Calculated results with some random noise added

approximate HSE06 gives the nearest-neighbour configuration of one F atom in an interstitial position and a single Au atom replacing Si in silicon a Fermi-level-dependent binding energy at the conduction band's bottom of 0.43 eV. approximate HSE06 gives titanium replacing a hafnium atom beside magnesium replacing a hafnium atom in monoclinic HfO2 in P21/c (remark: Mg_Hf–Ti_Hf(-4) may not be converged) a binding energy (positive if they attract) (Mg_Hf(-2) + Ti_Hf(-2) → Mg_Hf–Ti_Hf(-4)) of -0.58 eV. approximate HSE06 predicts that one Be atom in place of a host Si atom paired with substitutional Ge on the Si site at nearest-neighbour distance in 4H-SiC has a complex binding energy for total charge -1 of -0.12 eV. approximate HSE06 predicts that the Ca-on-Ga substitution as a nearest neighbour of Cd substituting for Ga in wurtzite GaN in P63mc has a binding energy (attraction positive) for Ca_Ga(0) + Cd_Ga(-1) → Ca_Ga–Cd_Ga(-1) of 0 eV. approximate HSE06 predicts that a complex of Si on the Ga site and interstitial H in β-Ga2O3 has a E(+2/0) − E_VBM of 3.33 eV. approximate r2SCAN gives Al on interstitial sites carrying total charge +3 in ZrO2 in P42/nmc (tetragonal) (remark: 1 of the search's elastic bands or relaxations gave no result, which could hide a lower path; The r2SCAN search in 96 sites also met a path whose top is at only about 2.1 eV) a migration energy (within the (0 0 1) plane) of 3.07 eV. approximate HSE06 predicts that the nearest-neighbour pair of Be occupying one Al site and a single C atom replacing N in w-AlN has an equilibrium binding energy at the conduction band's bottom of -0.58 eV. approximate HSE06 predicts that the In-on-Cd substitution directly beside substitutional P on the Te site in zinc-blende CdTe has a binding energy (positive if they attract) (between neutral defects) of 2.09 eV.